Crystal, Space group, System, Functional, Remark, Result
Y2SiO5, C2/c, interstitial H, "an ML model of the study of a defect (r2SCAN, against HSE06's band edges)", further charges may be stable, "defect's formation energy in mid-gap, under the growth that favours it 1.01 eV"
tetragonal In2S3, I41/amd, "bromine substituting for sulfur (Br_S), under the most favorable growth conditions for the defect", ML-r2SCAN with HSE06 band edges, further charges may be stable, formation energy with Fermi level in mid gap -0.68 eV